Machine-learning estimates, not calculations

Formula  Functional  Remark  Work of separation [J/m²]
Ti(10-11) on PbS(111)  ML-estimated r2SCAN+rVV10  this method failed a lab check: work of separation  2.78
Pt<sub>3</sub>Sn(111) coating on ReB<sub>2</sub>(11−20)  ML-estimated r2SCAN+rVV10  this method has passed no lab check, and failed one on pairs that react  3.91
fcc Co(111) on PtS(110)  ML-estimated r2SCAN+rVV10  this method failed a lab check: work of separation  2.5
Yb(100) on ScSb(100)  ML-estimated r2SCAN+rVV10  -  1.47
IrGe(001) on BaI<sub>2</sub>(101)  ML-estimated r2SCAN+rVV10  this method failed a lab check: work of separation  0.57
FeNi<sub>3</sub>(111) on TbZn(100)  ML-estimated r2SCAN+rVV10  -  3.77
ZnGa<sub>2</sub>Te<sub>4</sub>(001) on InAs(100)  ML-estimated r2SCAN+rVV10  -  1.47
PdCu<sub>3</sub>(100) on LaNi<sub>2</sub>(100)  ML-estimated r2SCAN+rVV10  -  3.37
V<sub>3</sub>Sn(110) on Ba<sub>3</sub>As<sub>14</sub>(010)  ML-estimated r2SCAN+rVV10  this method failed a lab check: work of separation  3.46
Cu(100) on Ni<sub>2</sub>Si(101)  ML-estimated r2SCAN+rVV10  -  3.5
Fm-3m LaTe(100) on Fm-3m ZrN(100)  ML-estimated r2SCAN+rVV10  -  1.03
TaNi<sub>3</sub>(010) on Ca<sub>2</sub>Sn(100)  ML-estimated r2SCAN+rVV10  this method failed a lab check: work of separation  2.43
Pm-3m ThRh3(111) on Fd-3m Ge(110)  ML-estimated r2SCAN+rVV10  this method failed a lab check: work of separation  3.15
I4/mmm TiH2(101) on Pm-3n Nb3Ge(100)  ML-estimated r2SCAN+rVV10  -  2.7
Ni<sub>3</sub>B(011) on TiTc(110)  ML-estimated r2SCAN+rVV10  -  4.86
I4/mmm Y2BiO2(103) on I4/mcm Mo2B(101)  ML-estimated r2SCAN+rVV10  -  2.23